Approximate values from a learned model (not calculations):

ML-r2SCANh gives Be2CdSi4HgAs8 (P-1) a predicted band-gap energy of 1.77 eV.
an ML model of the study of a defect (r2SCAN, against HSE06's band edges) predicts that a H_{i} center in SrCaZn2As3 (strontium calcium zinc arsenide) (#12) (remark: further charges may be stable) has a ΔEf of the defect at midgap under optimal growth conditions for its formation of 1.35 eV.
ML-GGA-PBEsol gives the (111) surface plane of Ti3Si2 (titanium silicide) (#127) a work function of 4.31 eV.
ML-r2SCAN+rVV10 gives Si0.3Zn0.27In0.26Sn0.17O1.6 glass (remark: a learned potential made the glass) a Young's modulus of 94 GPa.
ML-r2SCAN with HSE06's shift predicts that Ga33Ge21Se46 glass (remark: a learned potential made the glass; this method failed a lab check) has a predicted Tauc gap of 1.10 eV.
ML-r²SCAN predicts that Ga3Sr on amorphous HfSiO4 with 4.5 O/nm² between them (remark: a learned potential made the glass) has a rigid work of separation of 1.89 J m⁻².
ML-r2SCAN+rVV10 predicts that Mg(0001) on top of Li2CeP2(0001), lattice match 2 (remark: this method failed a lab check) has a work of separation of 0.70 J m⁻².
ML-r2SCAN+rVV10 with HSE06 band edges gives a K_{Ba} center in BaMg2Bi2 intermetallic (#164) (remark: further charges may be stable) a (-/0) level relative to the valence band maximum of 0.01 eV.
ML-r²SCAN predicts that ordered MgTe0.5S0.5 (#122) (temperature: 300) has an isotopically pure average lattice thermal conductivity at 300 K (r2SCAN, BTE) of 9.4 W/mK.
ML-r2SCAN with HSE06 band edges gives a V_{Po} center in CsTiPo2 (#15) (defect formation energy minimized over growth conditions) (remark: further charges may be stable) a formation energy (EF = Eg/2) of 1.96 eV.
ML-HSE06 with spin–orbit coupling gives the CdS1−xSex (x = 0.625)/InP interface, strained to GaSb (001) (remark: this method failed a lab check) a valence band offset of the first layer with respect to the second layer of -0.60 eV.
ML-r²SCAN gives Pt3Ag4 intermetallic (#12) a Drude plasma frequency of 5.40 eV.